ML-r²SCAN+rVV10 predicts that amorphous Al73Zr25Ti2 oxide (remark: a learned potential made the glass) has a Young's modulus of 151 GPa.

ML-DFT (r2SCAN) predicts that amorphous Cu36Zr32Ca25B7 (remark: a learned potential made the glass; the modulus is about 15% above a fully relaxed glass's) has a Young's modulus of 44.0 GPa.

ML-r²SCAN+rVV10 predicts that Na₇₃Si₂₇ glass (remark: a learned potential made the glass) has a Young's modulus of 23.2 GPa.

ML-r²SCAN+rVV10 predicts that amorphous B₂O₃-SiO₂-K₂O (molar ratio 34.3:50.7:14.9) (remark: a learned potential made the glass) has a Young's modulus of 31.8 GPa.